Estimated by a model fitted to DFT

Crystal, Space group, System, Theory, Result
cubic indium oxide, -, Li–Zn defect pair (Li_{i}–Zn_{In}), estimated DFT-HSE06, binding energy (positive if they attract) (Zn_In(0) + Li_i(+1) → Zn_In–Li_i(+1)) 0.39 eV
α-gallium nitride, -, vacancy–Cl defect pair (VGa–ClN), ML-predicted DFT-HSE06, binding energy (positive if they attract) (between neutral defects) 6.89 eV
alpha-quartz SiO2, P3221, Y on Si's site next to interstitial Li, estimated DFT-HSE06, binding energy (positive if they attract) (Fermi level at the conduction band's bottom) 0.16 eV
zinc blende indium phosphide, -, Ni–B defect pair (Ni_{i}–B_{In}), ML-predicted DFT-HSE06, binding energy (positive if they attract) (between neutral defects) 0.27 eV
3C-silicon carbide, -, Cl–Cl defect pair (ClC–ClC), estimated DFT-HSE06, binding energy (positive if they attract) (Cl_C(+1) + Cl_C(+2) → Cl_C–Cl_C(+3)) -0.26 eV
romarchite (tin monoxide), -, Si–Hf defect pair (SiSn–HfSn), ML-DFT-HSE06, binding energy (positive if they attract) (between neutral defects) 0.1 eV
IGZO, P2/m, "Sn–Ge defect pair (SnGa–GeGa), compositionally ordered alloy", surrogate DFT-HSE06, binding energy (positive if they attract) (Fermi level at mid-gap) -0.38 eV
wurtzite beryllium oxide, -, F–W defect pair (F_{i}–W_{Be}), ML-estimated DFT-HSE06, binding energy (positive if they attract) (W_Be(-1) + F_i(-1) → W_Be–F_i(-2)) 0.44 eV
α-Al2O3, R-3c, Mg on Al's site next to interstitial Be, surrogate DFT-HSE06, binding energy (positive if they attract) (Mg_Al(-1) + Be_i(+2) → Mg_Al–Be_i(+1)) 1.21 eV
zircon (ZrSiO4), -, Na–Hf defect pair (NaSi–HfSi), surrogate DFT-HSE06, binding energy (positive if they attract) (Hf_Si(0) + Na_Si(+1) → Hf_Si–Na_Si(+1)) 0.37 eV
MgO, Fm-3m, Li on Mg's site next to P on O's site, ML-predicted DFT-HSE06, binding energy (positive if they attract) (Li_Mg(-1) + P_O(-1) → Li_Mg–P_O(-2)) -0.29 eV
beta-silicon nitride, P63/m, Sr–Mg defect pair (SrSi–MgSi), ML-estimated DFT-HSE06, binding energy (positive if they attract) (Fermi level at the conduction band's bottom) -1.81 eV
ferroelectric orthorhombic hafnium oxide, -, Fe–Li defect pair (Fe_{i}–Li_{Hf}), ML-predicted DFT-HSE06, binding energy (positive if they attract) (Li_Hf(-3) + Fe_i(+3) → Li_Hf–Fe_i(0)) 3.4 eV
wurtzite aluminum nitride, -, Cr–Mn defect pair (Cr_{i}–Mn_{Al}), ML-predicted DFT-HSE06, binding energy (positive if they attract) (Mn_Al(0) + Cr_i(+1) → Mn_Al–Cr_i(+1)) 1.58 eV
C-type yttrium oxide, -, W–Lu defect pair (WY–LuY), surrogate DFT-HSE06, binding energy (positive if they attract) (Fermi level at the conduction band's bottom) 0.11 eV
c-boron nitride, -, Na–B defect pair (Na_{i}–B_{i}), estimated DFT-HSE06, binding energy (positive if they attract) (Fermi level at mid-gap) -0.59 eV